NpSnNbO6(10-12) surface (P312) by ML-r²SCAN → surface energy 0.57 J/m²
olivine-type Ca2SiS4, lithium incorporated on the calcium sublattice by ML-r2SCAN with HSE06 band edges (remark: further charges may be stable) → transition level above valence band (0/-1) 1.11 eV
Ge in Ni at 900 K by ML-r²SCAN → free energy of segregation to grain boundaries -0.36 eV
Ca3LaCr2Ti2O12 (Pm) by ML-r²SCAN → bulk modulus 193 GPa
Pr2Ta2O7I2 (C2/m) by ML-r²SCAN → static dielectric constant 21.9
FrRb2VSe3S(010) surface (Pnma) by ML-RPBE → adsorption energy of S by RPBE 0.25 eV
LiAsF6 (R-3) by ML-r²SCAN → formation energy -2.59 eV per atom
TiS3 (P21/c), Ti vacancy, in the growth that favours it most by ML-r2SCAN+rVV10 with HSE06 band edges (remark: further charges may be stable) → formation energy with Fermi level in mid gap 1.85 eV
a-ZrO2/MgTa interface by ML-r²SCAN (remark: a learned potential made the glass) → unrelaxed work of separation 2.10 J/m²
Li4Sr4Sb3As (P63/mmc) by ML-DD-r2SCANH with spin-orbit coupling → predicted band gap 1.52 eV
SrCrSi (P4/nmm) by ML-r²SCAN → predicted band gap 0.00 eV
C26H20N6O12 (P-1) by an ML model of an optimally tuned hybrid with spin-orbit coupling → predicted band gap 4.29 eV
Pm-3m FeNi3(100) on Ibam Ba2ZnSb2(010) by ML-r2SCAN+rVV10 with HSE06 band edges (remark: this method failed a lab check) → electron barrier 0.04 eV
PdAu7 (I4/mmm) by ML-r2SCAN, quasi-harmonic to first order → mean linear thermal expansion at 300 K by r2SCAN 15.4 10⁻⁶/K
Cd4BeS5 (I-4), Li on Cd's site, in the growth that favours it most by ML-r2SCAN with HSE06 band edges (remark: further charges may be stable) → formation energy with Fermi level in mid gap 0.21 eV
Na12LaAl3Sb2P6 (P-3m1) by ML-r²SCAN → formation energy -0.72 eV per atom
Ba3AlZnSn2 (Amm2), neutral Ba vacancy, Ba-rich by ML-r²SCAN → formation energy 2.27 eV
amorphous Ge28Se42Bi30 by ML-r²SCAN (remark: a learned potential made the glass) → static dielectric constant 26.0
La2OHg(111) surface (P2_1/m) by ML-r²SCAN → work function 2.72 eV
Sr3Te2Br2 (R-3m) by ML-r2SCAN+rVV10 → electron effective mass 0.53 electron masses
Ca3YN3 (P6_3/m) by ML-r²SCAN → electron effective mass 0.36 electron masses
a-HfO2/Mo3Pt interface, with 2 interfacial O atoms per nm² by ML-r²SCAN (remark: a learned potential made the glass; this method failed a lab check) → effective work function 4.27 eV
Li3CuIn3O7 (P-1) by ML-r²SCAN → shear modulus 57 GPa
amorphous 64.2BaO·23.8HfO2·8.3ZrO2·3.6Al2O3 by ML-r²SCAN (remark: a learned potential made the glass) → static dielectric constant 15.8